Estimates from a network trained on simulations for possibly hypothetical materials (not calculations)

| Compound | Space group | Case | Method | Remark | Result |
|---|---|---|---|---|---|
| CuZn(110) on V-ended V2AlC(0001) (211 MAX structure) | - | - | ML-r²SCAN+rVV10 | this method failed a lab check | work of interfacial separation per unit area 4.14 J/m2 |
| 1L-MoSi₂N₄ on a CoSi₂(111) electrode | - | - | ML-r²SCAN+rVV10 | - | work per unit area to rigidly separate the interface 0.34 J/m2 |
| LiTeF₅ | Cc | - | ML-r²SCAN | - | clamped-ion dielectric permittivity ε(∞) 2.27 |
| AgGaSiS4 | I-4 | Co on Ga's site | ML-r²SCAN with HSE06 band edges | further charges may be stable | (+/0) thermodynamic transition level above the valence band edge 0.39 eV |
| Nb₅B₆(010) [Cmmm]/NaMgAs(001) [P4/nmm] | - | - | ML-r²SCAN+rVV10 with HSE06 band edges | this method failed a lab check | E_c − E_F at the interface -0.17 eV |
| GaAs0.9375P0.0625/Al0.9375Ga0.0625As on In0.4375Al0.5625As0.75P0.25(110) | - | - | ML-HSE06 + SOC | this method failed a lab check | hole barrier from GaAs₀.₉₃₇₅P₀.₀₆₂₅ into Al₀.₉₃₇₅Ga₀.₀₆₂₅As 0.52 eV |
| CuAl₂(110) [I4/mcm]/GeO₂(110) [P4₂/mnm] | - | - | ML-r²SCAN+rVV10 with HSE06 band edges | this method failed a lab check | E_c − E_F at the interface 0.24 eV |
| BaSe | Fm3̄m | platinum interstitial (Ptᵢ), under the most favorable growth conditions for the defect | ML-r²SCAN+rVV10 with HSE06 band edges | further charges may be stable | E_form (E_F at midgap) 2.08 eV |
| NiTe₂(0001) [P3̄m1]/AlF₃(011̄2) [R3̄c] | - | - | ML-r²SCAN+rVV10 with HSE06 band edges | this method failed a lab check | E_c − E_F at the interface 1.94 eV |
| CsTl₂SeF | P2₁/m | - | ML-r²SCAN+rVV10 | - | shear modulus G 8.2 GPa |
| LaScO₃/BaSnO₃ heterojunction, coherently strained to (001)-oriented SrTiO₃ | - | - | an ML model of a dielectric-dependent hybrid + SOC | this method failed a lab check | electron barrier from LaScO₃ into BaSnO₃ -3.27 eV |
| Pd₃SnH | Pm3̄m | - | ML-r²SCAN | - | compression modulus 159 GPa |
| (023)-oriented Rb₃NaPb₄ surface | Cmcm | from the bulk band edges | ML-r²SCAN | - | ionization potential 2.43 eV |
| (101̄2)-oriented Nd₃YP₅ surface | P6₃/mcm | - | ML-r²SCAN | - | work function 3.35 eV |
| CoNiPd₂ | P4/mmm | - | ML-r²SCAN | - | plasma frequency ω_p 6.65 eV |
| C13H17NO2W | P-1 | - | ML-r²SCAN+rVV10 | - | effective mass of electrons 9.2 m_e |
| (112)-oriented IrCu surface | P4/mmm | - | ML-r²SCAN | - | work function 4.95 eV |
| CrNbO4 | C2/m | neutral O vacancy, O-rich | ML-HSE06 | - | energy of formation 5.19 eV |
| FeCoAs₃Te | P2₁ | - | ML-r²SCAN+rVV10 | - | heat of formation -0.12 eV/atom |
| In₂S₃ | I4₁/amd | chlorine-for-sulfur substitution (ClS) | ML-r²SCAN with HSE06 band edges | further charges may be stable | (+/0) thermodynamic transition level above the valence band edge 1.84 eV |
| amorphous Ta0.6Mg0.4O1.9 on InAlAs2 | - | - | ML-r²SCAN with hybrid band edges | a learned potential made the glass; this method failed a lab check | conduction band offset (CBO, Ta₀.₆Mg₀.₄O₁.₉ minus InAlAs₂) 1.42 eV |
| LaMg₇Se₁₄O₅₂ | Pbam | - | ML-r²SCAN | - | effective mass of electrons 10.9 m_e |
| Re/In₂AsP(110) interface | - | - | ML-r²SCAN | - | interface energy 1.23 J/m2 |
| (130)-oriented BaMg₄O₅ surface | I4̄ | - | ML-r²SCAN | - | surface energy 1.01 J/m2 |